Learned estimates of DFT results

Compound  Functional  Electron injection barrier [eV]
Re(0001) on Y2O3(110) (bixbyite structure)  ML-r2SCAN+rVV10 with HSE06 band edges  2.15
cadmium(0001) on strontium fluoride (111) (fluorite type)  ML-r2SCAN+rVV10 with HSE06 band edges  3.25